Surrogate-model predictions

Compound, Method, Remark, Work of separation [J m-2]
P-6m2 GaSe(0001) on P63/mmc ScAl3C3(0001), estimated r2SCAN+rVV10, -, 0.85
P4132 Nb3Al2C(100)/Immm Rb2PtS2(001) interface, estimated r2SCAN+rVV10, this method failed a lab check: work of separation, 1.3
P63/mmc Ru(0001) on F-43m ZnS(110), estimated r2SCAN+rVV10, this method failed a lab check: work of separation, 1.86
Fd-3m LiGa(111)/Fm-3m AcH2(111) interface, estimated r2SCAN+rVV10, -, 1.22
P63/mmc PtSb(10-10) on F-43m CdTe(110), estimated r2SCAN+rVV10, this method failed a lab check: work of separation, 0.37